Estimates, from a fitted model

% Cu8GeO6: ML-estimated formation energy = -0.71 eV per atom
Near room temperature, the ML-estimated enthalpy of formation of Ba2C2O4 is -2.17 eV/atom.
<!-- Se5Te ML-estimated formation enthalpy per atom: 0.00 eV atom⁻¹ -->
Thanks — so SiWO4 has an ML-estimated formation enthalpy of -2.48 eV atom⁻¹, right?